Please note that all values here are machine-learned estimates of the indicated method's results, not actual calculations or measurements. Some random noise has been added.

Result for the Nb interstitial at the interface of Si(110) with an overlayer of Pb (fcc) (remark: an idealized interface), ML-estimated r2SCAN level, dopant segregation energy (best interface site relative to the semiconductor interior, negative if the interface is preferred): -1.6 eV.
Modelling an interface holding 10.4 atoms/nm² of B between Al(111) and B-ended TaB2(0001) (aluminium diboride structure) (remark: not checked against measurements) with ML-estimated r2SCAN, one finds that the relaxed work of separation is 1.8 J/m2.
In this work, the relaxed work of adhesion for the Ni(111)-on-corundum-type Al2O3(11-20) interface carrying 9.8e14 atoms/cm² of C (remark: not checked against measurements) at the ML-estimated r2SCAN level is 0.57 J/m².
What does ML-estimated HSE06 give for the total association energy (energy released when the vacancy and all dopants come together, all species neutral) of a vacancy decorated with one Sn and three Se on adjacent substitutional sites in silicon? about 8.2 eV.
Q: What is the ML-estimated r2SCAN work of separation after relaxation for Ni(111) deposited over an amount of Al equivalent to 1/2 ML on bismite-type Bi2O3(-101) (remark: not checked against measurements)? A: 1.8 J/m2.
As for Au(001) in contact with α-MoB-type WB(112) across an interface containing H at a coverage of 1 ML (remark: this method has passed no lab check, and failed one on pairs that react), the impurity-modified work of separation with ML-estimated r2SCAN+rVV10 comes out at 1.5 J/m2.
Estimated pair dissociation energy (energy needed to split the neutral pair into isolated neutral defects) for a pair of adjacent defects in quartz-type GeO2 comprising Hf substituting for Ge and Si occupying one Ge site (ML-estimated HSE06): 0.7 eV.
